Crystal & Space group & Theory & Workfunction [eV] \\
\hline
LuNi2Ga (210) & Fm-3m & ML-r2SCAN meta-GGA & 3.56 \\